Task: estimate the ML-r²SCAN result for pyrochlore Gd2Pd2O7.
Answer: high-frequency relative permittivity 8.1